Estimates for ideal, clean interfaces

TaS<sub>3</sub>(10-2)/MgSe<sub>2</sub>(100) interface; estimated r2SCAN+rVV10 (remark: this method failed a lab check: work of separation); work of separation: 0.19 J m-2
MgB<sub>2</sub>(0001)/SrRuO<sub>3</sub>(100) interface; estimated r2SCAN+rVV10; work of separation: 3.19 J m-2
cubic ZrO<sub>2</sub>(111)/SnSb<sub>2</sub>Te<sub>4</sub>(0001) interface; estimated r2SCAN+rVV10; work of separation: 0.34 J m-2
Gd<sub>2</sub>BiO<sub>2</sub>(101)/ThNi<sub>2</sub>(0001) interface; estimated r2SCAN+rVV10; work of separation: 1.93 J m-2